Approximate values: calculated results with some random noise added.

System: the junction between NaTaO3 and PbGeO3 grown on LaAlO3(001) (remark: this method failed a lab check: barrier for electrons); functional: approximate dielectric-dependent hybrid with spin–orbit coupling; electron barrier from NaTaO3 into PbGeO3: -2.1 eV.
Note on the Cu Σ5(100) twist GB with interstitial C (site 1) and substitutional S (compressed site): E_seg per defect with approximate r²SCAN (VASP, on a learned potential's structure, cutoff ev: 450, mesh ang: 32) is -0.39 eV.
Estimated E(3−/1−) - E_VBM for the complex formed by Mg at the Hf position and Sc at the Hf position (MgHf–ScHf) in HfO2 (Pca21) (approximate PBE0): 2.50 eV.
For a system consisting of B substituting for Ge or Si at the Si/Si0.75Ge0.25(001) interface (0.83×10¹⁴ cm⁻²) (remark: the alloy is an ordered stand-in), the approximate r²SCAN ΔE_seg (bulk Si → interface) is about -0.1 eV.
In the approximate HSE06 description of the complex formed by Sc at the Hf position and Sc at the Hf position (ScHf–ScHf) in ordered Hf0.5Zr0.5O2 (Pc, long-range-ordered alloy) (remark: the host may rearrange around Sc_Hf–Sc_Hf(+1); the host may rearrange around Sc_Hf(+1)), the pair binding energy (positive if bound) for Sc_Hf⁰ + Sc_Hf¹⁺ -> (Sc_Hf-Sc_Hf)¹⁺ is about 1.00 eV.
The approximate r²SCAN value of the pair binding energy (positive if bound) for Ga_Al⁰ + O_i⁰ -> (Ga_Al-O_i)⁰ for the complex formed by Ga at the Al position and a native O interstitial (Ga_Al–O_i) in alpha-Al2O3 (R-3c) is -0.11 eV.
Question: For the amorphous Ti0.50(Si,Ge)0.50 contact to Si0.5Ge0.5 with Al replacing Ge in the film (wide sample 3, site 17, neighbouring atoms 5 Ti, 1 Ge and 3 Si), what is the electron injection barrier shift in approximate r²SCAN (Ansatz, on VASP's structure, k points: 3)? Answer: -0.01 eV.
Based on approximate HSE06, the pair binding energy (positive if bound) for neutral pair from neutral constituents for a vacancy of Zn next to a vacancy of Zn in wurtzite ZnO (P63mc) (remark: the host may rearrange around v_Zn–v_Zn(0)) is estimated at 1.85 eV.
For the E(1−/1+) - E_VBM of the complex formed by C at the Al position and a native O interstitial (C_Al–O_i) in corundum (Al2O3), approximate PBE0 yields about 3.09 eV.
The predicted E_CBM - E(0/1+) for the complex formed by a missing Si atom and a F interstitial (v_Si–F_i) in 4H-SiC (remark: v_Si–F_i(+1) can rearrange into a lower defect; v_Si–F_i can rearrange into a lower defect), using approximate HSE06, is 2.72 eV.
Evaluating the solute-vacancy binding energy (positive = attractive) for diffusion of the Pd_Au-v_Au complex in fcc Au (Fm-3m) with approximate r²SCAN gives 0.0 eV.
For the complex formed by Al at the Hf position and La at the Zr position (AlHf–LaZr) in ordered Hf0.5Zr0.5O2 (Pc, long-range-ordered alloy) (remark: Al_Hf–La_Zr(0) can rearrange into a lower defect; the host may rearrange around Al_Hf–La_Zr(0); Al_Hf–La_Zr can rearrange into a lower defect), the approximate r²SCAN metastable E(1−/0) - E_VBM is about 0.57 eV.
The short answer is that the approximate HSE06 with spin–orbit coupling hole barrier from Al0.125Ga0.875As0.5625Sb0.4375 into In0.125Al0.875As0.5625Sb0.4375 for the junction between Al0.125Ga0.875As0.5625Sb0.4375 and In0.125Al0.875As0.5625Sb0.4375 grown on InP(001) is about -0.01 eV.
The approximate r²SCAN data give the change in the band discontinuities ΔEv and ΔEc (AlN minus GaN) for Mn_Al or Mn_Ga at the AlN/GaN(0001) interface (2.85×10¹⁴ cm⁻²) (remark: a nearly equal site gives another shift) as -0.2 eV.
Approximate HSE06 | interstitial oxygen at the interface of germanium grown on (001)-oriented silicon (1.69×10¹⁴ cm⁻²) (remark: a nearly equal site gives another shift) | change in band offsets (germanium relative to silicon) | 0.07 eV
In approximate r²SCAN, the barrier to long-range migration in three dimensions associated with Mo_i migration in fluorite-type CaF2 (Fm-3m, q=+2) (remark: r2SCAN's barrier changed by -0.50 eV from the smaller supercell to the larger, so it may not be converged in the cell's size; The program warned of excitonic_instability at the lowest form or on the highest hop, so an electronic state may not be the lowest; At the highest saddle the closed shell isn't the lowest electronic state; If the spin changes on the way, to 2 unpaired electrons, the barrier in r2SCAN in the smaller cell could be as low as 3.77 eV; If the spin changes on the way, to 4 unpaired electrons, the barrier in r2SCAN could be as low as 2.74 eV; If the spin changes on the way, to 4 unpaired electrons, the barrier in HSE06 could be as low as 2.74 eV) is about 3.77 eV.
